Rough figures, taken from calculations and perturbed at random.

Property: Eb (neutral defects, > 0 is attractive); system: the Al–F complex (Al_La–F_O) in hexagonal lanthanum oxide (remark: a level of F_O(0) may be missing); approximate hybrid DFT (HSE06) value: 0.57 eV.
Within the approximate DFT (r2SCAN) approximation, the relative energy of the most stable configuration found at 4.03 Å separation (q = +3, closest pair set to zero) for the Si–vacancy complex (Si_In–V_O) in cubic indium oxide takes the value 1.22 eV.
For diffusion of interstitial Ti in silicon (q=+1, unpaired electrons: 3), the barrier to long-range migration in three dimensions expected from approximate DFT (r2SCAN) is 2.04 eV.
Checked the approximate DFT (r2SCAN) impurity segregation energy (interface minus bulk In0.25Ga0.75As) for substitutional B on the Ga or In site at the In0.25Ga0.75As/GaAs(001) heterointerface (sheet concentration of 0.78×10¹⁴ atoms/cm²) and got 0.07 eV.
Within approximate hybrid DFT (HSE06), the metastable (0/-) CTL below the CBM for B on Si's site next to interstitial F in 4H-SiC (P63mc) (remark: B_Si–F_i can rearrange into a lower defect) comes to 1.0 eV.
According to approximate r2SCAN+rVV10, the work of separation for magnesium(0001) with a titanium monosilicide (001) overlayer equals about 2.15 J/m^2.
For Ga substituting for Ge in the amorphous Ti0.50(Si,Ge)0.50 contact film on Si0.5Ge0.5 (site 15 with 5 Ti, 2 Ge and 2 Si neighbors, wide sample 4), approximate r2SCAN (VASP, relaxed) gives the energy of segregation from the bulk as -0.7 eV.
In the case of Zn substituting for Ge or Si at the Si0.5Ge0.5/Si(110) heterointerface (sheet concentration of 1.19×10¹⁴ atoms/cm²) (remark: the alloy is an ordered stand-in), the interface segregation energy E_seg with respect to bulk Si from approximate hybrid DFT (HSE06) is -0.54 eV.
The approximate DFT (r2SCAN) value of the grain boundary segregation free energy for Br in Ta at 650 K is -1.40 eV.
The table lists the approximate r2SCAN+rVV10 with HSE06 band edges ΔEv (Ge relative to CdZnTe2) for germanium(100) grown on CdZnTe2(001) [zincblende (100)] as about 0.83 eV.
